Surrogate-model predictions for real and hypothetical materials:

We ran ML-r2SCAN with HSE06 band edges on α-Ga2O3(11-20) covered by Pd2Si (remark: this method failed a lab check) and found that its hole barrier is 3.93 eV.
When CaCuZnF6 (calcium copper zinc fluoride) [P21/c, no. 14] is calculated with ML-r2SCAN+U, the magnetisation is 0.098 T.
We ran ML-r2SCAN meta-GGA on Hf2Mo2C3 (hafnium molybdenum carbide) [R-3m, no. 166] and found that its highest plasma frequency is 4.74 eV.
We ran ML-r2SCAN meta-GGA on intermetallic Ti2PtCu [Fm-3m, no. 225] and found that its rms Fermi velocity is 3.36 ×10⁵ m/s.
We ran ML-r2SCAN meta-GGA on Hf9Sb12Pt11 [C2221, no. 20] and found that its widest phonon gap is 0 cm-1.
We ran ML-r2SCAN meta-GGA on Sr18TaPb8O36 (strontium tantalum lead oxide) [C2/m, no. 12] and found that its density is 6.58 g/cm³.
When W4Al [R-3m] is calculated with ML-r2SCAN meta-GGA, the resistivity times mean free path along worst axis is 17.0 ×10⁻¹⁶ Ω m².
We ran ML-r2SCAN meta-GGA on Li2RuMoO6 (lithium ruthenium molybdenum oxide) [Pc, no. 7] and found that its lead of parallel spins over the best other order is -38 meV per magnetic atom.